# Properties predicted by machine learning

ML-r2SCAN+rVV10 gives CsEuS2 (R-3m) a highest plasma frequency ωp in any direction of 1.39 eV.